Estimated by a model fitted to DFT

| Formula | Space group | System | Functional | Migration barrier [eV] |
|---|---|---|---|---|
| ZrO2 | P42/nmc | Ta migration by the interstitial mechanism, tetragonal, charge +5 | estimated DFT-r2SCAN | 3.07 |